Formula	Space group	Method	Enthalpy of formation [eV atom⁻¹]
In$_2$TeBr$_6$	R$\bar{3}$	ML-r²SCAN+rVV10	-0.74
Ta$_2$MnRh	P4/mmm	ML-r2SCAN	-0.25
Al$_4$SiC$_2$	P3m1	ML-r2SCAN	-0.03
MgCo9Si3Pt6	Fmmm	ML-r2SCAN	-0.31
Cd₂O₆PaSc	No. 14	ML-r2SCAN	-2.83
KLaFe$_7$Co$_5$	Amm2	ML-r2SCAN	0.12
Ba$_2$Cu$_2$Zn$_7$	P$\bar{1}$	ML-r2SCAN	-0.15
InNiSi	P4/nmm	ML-optB86b-vdW	-0.28